% BeBi8Ge2TeS14: ML-estimated total thermal conductivity = 0.445 W m⁻¹ K⁻¹
% Rb2BaMgV2O8: ML-estimated total thermal conductivity = 2.23 W m⁻¹ K⁻¹
% Ag9InTe6: ML-estimated total thermal conductivity = 0.112 W m⁻¹ K⁻¹
% Sm4Co4O: ML-estimated total thermal conductivity = 1.36 W m⁻¹ K⁻¹